CaH3IO6 [R3], Ca-site Yb (YbCa) / ML-r2SCAN with HSE06 band edges (remark: further charges may be stable) / (+/0) CTL above the VBM: 3.21 eV